Surrogate-model predictions for known or invented materials.

Calculations on Ag2 Cr2 Fe4 O17 Si2 in I4̄, no. 82 with ML-r2SCAN+U yield an estimated band gap of 1.20 eV.
With ML-r²SCAN, we obtain for Sr3Sn11 in Fm-3m an estimated band gap of 0.00 eV.